ML-r2SCAN+rVV10 and PBEsol gives C₁₂H₁₈N₂Zn (#2) an electronic permittivity of 3.03.

ML-r2SCAN+rVV10 and HSE06 gives MnC₆N₂H₄Br₂ (#4) an electronic permittivity of 3.12.

ML-r2SCAN gives AlGeS (R-3m) an electronic permittivity by r2SCAN of 7.14.

ML-r2SCAN gives TaSiGe₅H₁₀N₇ (#4) an electronic permittivity of 4.59.

ML-HSE06, on the structure from r2SCAN+U predicts that Ti2SbNbO8 (P1) has an electronic permittivity of 5.24.

ML-r2SCAN gives BeLi₂Se₂ (#72) an electronic permittivity of 4.71.

ML-HSE06 gives Bi₂S₃ (#36) an electronic permittivity of 10.4.

ML-r2SCAN gives Ca₂K₂Si₃O₉ (#1) an electronic permittivity of 2.58.

ML-HSE06 predicts that YMg2Cr3Au2S9 (R3m) has an electronic permittivity of 7.27.

ML-r2SCAN gives Li₄Ni₃P₃O₁₂I (#218) an electronic permittivity of 2.99.

ML-HSE06 gives Al₂HgSe₄ (#157) an electronic permittivity of 6.64.

ML-r2SCAN predicts that Th₇Y₄Li₄SiN₁₆ (#5) has an electronic permittivity by r2SCAN of 7.31.

ML-HSE06 predicts that NiMn₅Mg₄O₁₂ (#4) has an electronic permittivity of 4.47.

ML-r2SCAN predicts that YLaSe₃ (#11) has an electronic permittivity of 7.46.

ML-HSE06, on the structure from r2SCAN+U gives ZrAlMnO₅ (#55) an electronic permittivity of 4.29.

ML-HSE06 predicts that CaAg₂SiS₄ (#174) has an electronic permittivity of 5.34.

ML-r2SCAN+U and PBEsol+U predicts that RhBiNiMg₃O₉ (#2) has an electronic permittivity of 11.9.

ML-HSE06 gives CsLaZnTe3 (Cmcm) an electronic permittivity of 5.70.

ML-r2SCAN and r2SCAN+rVV10 predicts that AlGaHgTe₃Se (#1) has an electronic permittivity of 8.5.

ML-r2SCAN gives Ca₂BaS₃ (#146) an electronic permittivity of 4.54.

ML-r2SCAN gives Al₆TeO₁₂ (#148) an electronic permittivity of 3.38.

ML-PBE0 predicts that LaLuO₃ (#185) has an electronic permittivity of 3.70.

ML-HSE06 predicts that RbH₅P₂Se₈ (#15) has an electronic permittivity of 4.50.

ML-r2SCAN+U and HSE06 predicts that Mn₃SrBaGeF₁₂ (#160) has an electronic permittivity of 2.36.